* monoclinic Mn₂CrAsO₆ (space group No. 14): ML-HSE06 optical permittivity ε_opt 4.73
* orthorhombic BaCaMgSbAs (space group No. 36): ML-r²SCAN and r²SCAN+rVV10 optical permittivity ε_opt 8.5